Surrogate-model predictions

Task: estimate the ML-HSE06 result for a complex of N in place of one Si atom and a Si interstitial in silicon.
Answer: binding energy at E_F = the valence band's top 2.43 eV

Q: What does surrogate HSE06 give for the nearest-neighbour pair of N at a site normally held by O and P at a site normally held by Hf in monoclinic HfO2?
A: The binding energy for N_O(+2) + P_Hf(+1) → N_O–P_Hf(+3) is 1.19 eV.

Task: estimate the surrogate HSE06 result for N occupying one Sb site paired with substitutional Mg on the Ga site at nearest-neighbour distance in cubic GaSb.
Answer: binding energy of the complex formed via Mg_Ga(-1) + N_Sb(0) → Mg_Ga–N_Sb(-1) 0.83 eV

Q: What does surrogate HSE06 give for a single K atom replacing Ga directly beside Co at an interstitial site in β-Ga2O3?
A: The binding energy (positive if they attract) (K_Ga(-2) + Co_i(+2) → K_Ga–Co_i(0)) is 1.95 eV.

Q: What does surrogate HSE06 give for the Li_Zr-C_i pair in monoclinic ZrO2?
A: The pair binding energy at total charge +3 is 2.68 eV.

Task: estimate the ML-estimated HSE06 result for substitutional Li on the Hf site paired with one Fe atom in place of a host Zr atom at nearest-neighbour distance in Hf0.5Zr0.5O2 in hafnia's polar orthorhombic form, with Hf and Zr in alternate (001) planes.
Answer: defect-pair binding energy for Fe_Zr(-1) + Li_Hf(-3) → Fe_Zr–Li_Hf(-4) -0.24 eV

Q: What does ML-estimated HSE06 give for one Si atom in place of a host Zn atom directly beside Zr occupying one Zn site in wurtzite ZnO?
A: The binding energy with the Fermi level at the valence band's top is -1.65 eV.

Task: estimate the estimated HSE06 result for the K_i-W_i complex in tungstenite (WS2) [P63/mmc].
Answer: binding energy when E_F lies at mid-gap -0.23 eV

Q: What does ML-estimated HSE06 give for Mo occupying one Ca site with B substituting for Ca as its nearest neighbour in CaF2 [Fm-3m]?
A: The binding energy (positive if they attract) (Fermi level at mid-gap) is 0.28 eV.

Q: What does ML-HSE06 give for a Si atom occupying a C site paired with a vacancy on the Si site in 4H-SiC?
A: The binding energy (positive if they attract) (between neutral defects) is 2.62 eV.

Task: estimate the ML-HSE06 result for Be on Ga's site next to a vacancy of Ga in InGaZnO4 [P2/m] (an ordered alloy).
Answer: binding energy (attraction positive) for Be_Ga(0) + v_Ga(0) → Be_Ga–v_Ga(0) 0.92 eV

Q: What does ML-estimated HSE06 give for the Be_Al-C_Al complex in wurtzite AlN?
A: The neutral complex dissociation energy is 3.95 eV.

Q: What does ML-estimated HSE06 give for La on Al's site next to Si on O's site in α-Al2O3 [R-3c]?
A: The binding energy evaluated at the conduction band's bottom is 0.62 eV.

Task: estimate the ML-predicted HSE06 result for the Mg-on-Si substitution immediately neighbouring an extra Cu atom between lattice sites in α-quartz SiO2.
Answer: binding energy of the neutral pair 7.02 eV

Q: What does ML-HSE06 give for the V_Se-F_i pair in bulk 2H-WSe2?
A: The binding energy of the -1 complex is 0.77 eV.

Q: What does ML-HSE06 give for interstitial Co in the first coordination shell of interstitial Be in wurtzite GaN?
A: The fixed-charge binding energy for Be_i(+2) + Co_i(+2) → Be_i–Co_i(+4) is -1.44 eV.